Read every value below as a machine-learned estimate of what the stated method would give, not as a calculation or measurement. Some random noise has been added.

Estimated interstitial trapping energy for the complex formed when a single Ag interstitial joins a dopant-vacancy complex of composition Zn3V in α-Ge (remark: all defects neutral) (ML-estimated HSE): 2.92 eV.
Based on ML-estimated HSE, the binding energy (positive if they attract) (between neutral defects) for Ni_{i}-Na_{Si} in zinc-blende Si0.5Ge0.5 (F-43m, #216, an ordered alloy) is estimated at 2.0 eV.
When a complex of a substitutional Ni dopant and interstitial Fe (Ni_Ge–Feᵢ) in Ge is treated with ML-estimated HSE, the complex binding energy for neutral pair from neutral constituents (isolated defects minus complex) is 1.8 eV.
The binding energy (positive if they attract) (between neutral defects) that ML-estimated HSE assigns to interstitial Cr complexed with an In substitutional on Si in zinc-blende SiGe (#216, chemically ordered alloy) is 1.2 eV.
If ML-estimated HSE is used for an interstitial Mo atom attached to the dopant-decorated vacancy Te3V in Ge (remark: all defects neutral), the resulting binding energy of the added interstitial is about 1.6 eV.
If you need the pair binding energy (neutral pair from neutral constituents, > 0 is attractive) for a defect pair of substitutional Hf and substitutional Ti (Hf_Si–Ti_Si) in Si, ML-estimated HSE gives 2.16 eV.
According to ML-estimated HSE, the trap binding energy (last interstitial only, all species neutral, positive if trapped) for interstitial O bound to a vacancy whose nearest neighbours include four S in germanium equals 0.84 eV.
ML-estimated HSE binding energy of the complex for neutral pair from neutral constituents (isolated defects minus complex) for a Ni–Y defect pair (Ni_{Si}–Y_{Ge}) in zinc-blende SiGe (an ordered alloy): 2.10 eV.
For the dopant-decorated vacancy Sb2V in Si (elemental silicon) (remark: all defects neutral), the cumulative binding energy at the ML-estimated HSE level of theory is 3.0 eV.
For reference, the ML-estimated HSE interstitial detachment energy (cost of moving the added interstitial far from the cluster, all species neutral) for the defect in Ge made by adding Ni at an interstitial site to the vacancy-centred Ga3V cluster is 2.7 eV.
As for a substitutional Pt dopant paired with a substitutional Mn dopant in Ge, the binding energy Eb (energy released on pairing) for neutral defects with ML-estimated HSE comes out at 0.72 eV.
Property: pair binding energy for neutral defects (energy cost of separating the pair); system: a platinum–tantalum defect pair (Pt_i–Ta_i) in zinc-blende SiGe (long-range-ordered alloy); ML-estimated HSE value: about 0.78 eV.
The ML-estimated HSE value of the binding energy (positive if they attract) (between neutral defects) for H on Si's site next to Pd on Si's site in zinc-blende SiGe (F-43m, an ordered alloy) is about 1.5 eV.
Turning to a substitutional Br impurity complexed with a substitutional Sc impurity in silicon, the ML-estimated HSE E_b (positive if bound) for neutral defects amounts to 2.8 eV.
For the association energy for neutral defects (positive means attraction) of the Li$_\text{i}$–Zn$_\text{i}$ center in zinc blende Si$_{0.5}$Ge$_{0.5}$ (F$\bar{4}$3m, compositionally ordered alloy), ML-estimated HSE yields about 0.7 eV.
System: the (Pt_i + Pt_i) complex in diamond cubic Si; functional: ML-estimated HSE; binding energy (positive if they attract) (between neutral defects): 1.3 eV.
For the platinum–rhenium complex (Pt_Ge–Re_Ge) in zinc-blende Si0.5Ge0.5 (F-43m, atomically ordered alloy), ML-estimated HSE gives the Eb (isolated defects minus complex) for neutral pair from neutral constituents as about 0.2 eV.
